# Approximate values from a learned model for real and hypothetical materials (not calculations)

| Formula | Functional | Remark | Conduction-band edge of Al0.25Ga0.75Sb above that of GaSb [eV] |
|---|---|---|---|
| interface of GaSb with Ga0.75Al0.25Sb, strained to InAs (001) | ML-HSE06+SOC | this method failed a lab check | 0.19 |